* interface of Ag0.5K0.5NbO3 with AgNbO3 on a (001) PrScO3 substrate: an ML model of a dielectric-dependent hybrid with spin–orbit coupling (remark: this method failed a lab check) conduction band discontinuity ΔE_c (positive if higher in the second layer) -0.06 eV
* La0.5Y0.5Al0.5Sc0.5O3/KTa0.5Nb0.5O3 on GdScO3(001): an ML model of a dielectric-dependent hybrid with spin–orbit coupling (remark: this method failed a lab check) conduction band discontinuity ΔE_c (positive if higher in the second layer) -3.20 eV
* interface of Bi0.5Y0.5ScO3 with Pb0.5Ba0.5SnO3 on a (001) NaTaO3 substrate: an ML model of a dielectric-dependent hybrid with spin–orbit coupling (remark: this method failed a lab check) conduction band discontinuity ΔE_c (positive if higher in the second layer) -1.93 eV
* BaHf0.25Ti0.75O3/SrTiO3 on AgNbO3(001): an ML model of a dielectric-dependent hybrid with spin–orbit coupling (remark: this method failed a lab check) conduction band discontinuity ΔE_c (positive if higher in the second layer) 0.21 eV
* interface of Bi0.5La0.5ScO3 with Y0.5La0.5ScO3 on a (001) LSAT substrate: an ML model of a dielectric-dependent hybrid with spin–orbit coupling (remark: this method failed a lab check) conduction band discontinuity ΔE_c (positive if higher in the second layer) 1.72 eV
* interface of KNb0.75Ta0.25O3 with YLu0.25Ga0.75O3 on a (001) KTa0.5Sb0.5O3 substrate: an ML model of a dielectric-dependent hybrid with spin–orbit coupling (remark: this method failed a lab check) conduction band discontinuity ΔE_c (positive if higher in the second layer) 2.84 eV
* interface of Sr0.5Ba0.5TiO3 with K0.5Na0.5Ta0.25Nb0.75O3 on a (001) SrZr0.75Sn0.25O3 substrate: an ML model of a dielectric-dependent hybrid with spin–orbit coupling (remark: this method failed a lab check) conduction band discontinuity ΔE_c (positive if higher in the second layer) -0.30 eV
* interface of β-Al1.25In0.5Ga0.25O3 with β-In0.5Al1.5O3 on a (−201) β-Al0.75Ga1.25O3 substrate: an ML model of a dielectric-dependent hybrid with spin–orbit coupling (remark: this method failed a lab check) conduction band discontinuity ΔE_c (positive if higher in the second layer) 0.39 eV
* interface of SrTi0.5Hf0.5O3 with BiAlO3 on a (001) SrTiO3 substrate: an ML model of a dielectric-dependent hybrid with spin–orbit coupling (remark: this method failed a lab check) conduction band discontinuity ΔE_c (positive if higher in the second layer) -1.22 eV
* interface of BaTi0.25Zr0.75O3 with Bi0.5Y0.5ScO3 on a (001) BaSn0.5Ge0.5O3 substrate: an ML model of a dielectric-dependent hybrid with spin–orbit coupling (remark: this method failed a lab check) conduction band discontinuity ΔE_c (positive if higher in the second layer) 0.95 eV
* Ba0.5Sr0.5ZrO3/Ba0.5Sr0.5HfO3 on BaSn0.5Ti0.5O3(001): an ML model of a dielectric-dependent hybrid with spin–orbit coupling (remark: this method failed a lab check) conduction band discontinuity ΔE_c (positive if higher in the second layer) 0.44 eV
* BaSnO3/BiLuO3 on CaTiO3(001): an ML model of a dielectric-dependent hybrid with spin–orbit coupling (remark: this method failed a lab check) conduction band discontinuity ΔE_c (positive if higher in the second layer) 1.65 eV
* interface of Ag0.5Na0.5NbO3 with Ca0.5Sr0.5ZrO3 on a (001) PrScO3 substrate: an ML model of a dielectric-dependent hybrid with spin–orbit coupling (remark: this method failed a lab check) conduction band discontinuity ΔE_c (positive if higher in the second layer) 2.32 eV
* β-Al1.5Ga0.5O3/β-Al0.5In0.25Ga1.25O3 on β-Ga2O3(010): an ML model of a dielectric-dependent hybrid with spin–orbit coupling (remark: this method failed a lab check) conduction band discontinuity ΔE_c (positive if higher in the second layer) -1.23 eV
* interface of β-In0.5Al0.5GaO3 with β-AlGa0.5In0.5O3 on a (010) β-Al1.25In0.25Ga0.5O3 substrate: an ML model of a dielectric-dependent hybrid with spin–orbit coupling (remark: this method failed a lab check) conduction band discontinuity ΔE_c (positive if higher in the second layer) 0.15 eV
* interface of YScO3 with LaSc0.75Al0.25O3 on a (001) BaSn0.5Ti0.5O3 substrate: an ML model of a dielectric-dependent hybrid with spin–orbit coupling (remark: this method failed a lab check) conduction band discontinuity ΔE_c (positive if higher in the second layer) -0.25 eV